| Formula | Space group | Method | Static dielectric constant |
|---|---|---|---|
| Si2(GeN2)N2 | Aea2 | ML-hybrid DFT (HSE06) | 8.1 |
| Y15V2P3O35 | P-1 | ML-DFT (r2SCAN) | 14.4 |
| Ag8SnSe6 | P-1 | ML-DFT (r2SCAN) | 20.2 |
| Mn2Cr5InO11 | Cm | ML-r2SCAN+U and HSE06 | 11.0 |
| FrY4VTeO12 | Cm | ML-DFT (r2SCAN) | 13.1 |
| barium peroxide | P-43m | ML-r2SCAN+U | 13.1 |
| Ca6N2Te3 | R-3c | ML-r2SCAN and r2SCAN+rVV10 | 14.5 |
| ordered K0.5Na0.5GaO2 | P-1 | ML-DFT (r2SCAN) | 8.2 |
| ZnGe2 | Pna2_1 | ML-r2SCANh | 16.4 |
| Sr3ZrO5 | P4/mbm | ML-r2SCAN+rVV10 and HSE06 | 26.0 |
| sodium tantalate | Pc | ML-DFT (r2SCAN) | 65.3 |
| dysprosium orthogallate | Fddd | ML-DFT (r2SCAN) | 13.9 |
| Fr2GeSe2O5 | C2/m | ML-DFT (r2SCAN) | 7.5 |
| TlO | I-43m | ML-DFT (r2SCAN) | 18.2 |
| scandium(III) telluride | R-3m | ML-DFT (r2SCAN) | 20.5 |
| Na2Cr2PuS6 | C2/m | ML-DFT (r2SCAN) | 12.3 |